Formula & Space group & Functional & Cohesive energy with spin-orbit coupling [eV/atom] \\
\hline
Sr₂Ti₂SiGe₆Pt₅ & No. 8 & ML-r²SCAN & 4.9 \\
La₉Fe₁₅Si₉C₂ & No. 186 & ML-r²SCAN & 5.0 \\
K₃GeTe₃ & No. 15 & ML-r2SCAN+rVV10 & 2.8 \\
Ti2Mn2Si2C & C2/m & ML-r²SCAN & 5.2 \\
TiP₂O₇ & No. 205 & ML-r²SCAN & 5.8 \\
Cs₃FClBr & No. 11 & ML-r2SCAN+rVV10 & 3.4 \\
Y₉Ga₅Pt₄ & No. 123 & ML-r²SCAN & 4.9 \\
CaYAuTe₃ & No. 63 & ML-r²SCAN & 3.9 \\
Ba₃BiO & No. 11 & ML-r2SCAN+rVV10 & 4.0 \\
TaNb₂In & No. 65 & ML-r²SCAN & 5.7 \\
La₂MoC₃ & No. 64 & ML-r²SCAN & 6.3 \\
Zr₉Mo₆P₆Au₃C₄ & No. 107 & ML-r²SCAN & 6.1 \\
Na2Cd3SnP4 & Cm & ML-r²SCAN & 2.5 \\
Ni9CuMg2 & P4/mmm & ML-r²SCAN & 4.1 \\
Ti₈CoGa₂ & No. 71 & ML-r²SCAN & 4.5 \\
KCu₆Ge₄ & No. 113 & ML-r²SCAN & 3.6 \\